A fitted model's guesses:

MgMnF6 (P4/nnc)
functional: ML-r2SCAN+U and HSE06
high-frequency dielectric constant: 2.39

Sc3Al3As2O14 (#43)
functional: ML-r2SCAN+U
predicted energy gap: 4.09 eV

Y2UO4(SeO3)2 (#15)
functional: ML-r2SCAN
effective mass (holes): 5.1 m_0

K2Na2CePu3S8 (P-1)
functional: ML-r2SCAN
predicted energy gap: 0.36 eV

amorphous SiKNaPOx (Si:K:Na:P = 56:25:11:8)
functional: ML-r2SCAN with HSE06's shift
remark: a learned potential made the glass; this method failed a lab check
predicted optical band gap E_g from the Tauc plot: 6.12 eV

barium strontium arsenide Ba2SrAs4 (#43), (010) facet, from the bulk band edges
functional: ML-r2SCAN+rVV10
ionization potential (IP): 3.35 eV

LaSc5Ru6 intermetallic (#71)
functional: ML-r2SCAN+rVV10
shear modulus G: 54 GPa

Mg3MoN4 (P2/c), interstitial Fe
functional: an ML model of the study of a defect (r2SCAN, against HSE06's band edges)
remark: further charges may be stable
E_f(defect) at E_F = (E_V + E_C)/2 for the most favorable chemical potentials: 2.48 eV